Approximate values from a learned model for known or invented materials (not simulated directly).

When a neutral Th monovacancy (V_Th) in LaThRu2 (space group Pmmn) (under thorium-rich conditions) is calculated with ML-r²SCAN, the defect formation energy is 3.55 eV.
We ran ML-r2SCAN with HSE06 band edges on Ta5As4 on Si(001), with Zn segregation (remark: this method failed a lab check) and found that its electron barrier is 0.53 eV.
We ran ML-HSE on a Ti dopant on an Y site (Ti_Y) in Rb4YNp3S8 (space group R-3m) (remark: further charges may be stable) and found that its transition level above valence band (0/-1) is 1.34 eV.
We ran ML-r²SCAN on the (001) face of Ta3Al2 (space group I4/mmm) and found that its work function is 3.96 eV.
We ran ML-r²SCAN on the (10-1) face of Be2ScAl5Si2N10 (space group P2_1) and found that its ionization energy is 5.25 eV.
We ran ML-r2SCAN+rVV10 with HSE06 band edges on hexagonal Hf(0001) on top of hexagonal WSe2(0001) (remark: this method failed a lab check) and found that its electron barrier is 0.59 eV.
We ran ML-r²SCAN on the (011) face of GaAlP2S8 (space group P222) (from the bulk band edges) and found that its ionization energy is 6.43 eV.
When amorphous In0.97Zn0.03O1.485 is calculated with ML-r2SCAN+rVV10 (remark: a learned potential made the glass), the density is 6.88 g/cm³.
We ran ML-r²SCAN on fluorine in rhodium at 650 K and found that its free energy of segregation to grain boundaries is -1.38 eV.
We ran ML-r²SCAN on the (110) face of PdW2Si6 (space group C222) and found that its surface energy is 1.69 J/m2.
We ran ML-r²SCAN on LiAu3Al4Te8 (space group P-4) and found that its energy of formation is -0.46 eV/atom.
We ran ML-r²SCAN on tin in tantalum at 850 K and found that its free energy of segregation to grain boundaries is -0.43 eV.